Surrogate-model predictions

surrogate r²SCAN+rVV10 gives an YSi2(11-20) [P6/mmm]/ZrO2(101) [P4_2/nmc] stack (remark: this method failed a lab check: work of separation) a work of interfacial separation of 0.92 J m⁻².
surrogate r²SCAN+rVV10 predicts that a Cr(110) [Im-3m]/Lu2O3(110) [Ia-3] stack (remark: this method failed a lab check: work of separation) has a work of interfacial separation of 1.66 J m⁻².
surrogate r²SCAN+rVV10 predicts that Imm2 Cu2SnTe3(010) on C2/c Ta6S(100) has a work of interfacial separation of 2.12 J m⁻².
surrogate r²SCAN+rVV10 gives a FePd(101) [P4/mmm]/Si2N2O(100) [Cmc2_1] stack (remark: this method failed a lab check: work of separation) a work of interfacial separation of 2.61 J m⁻².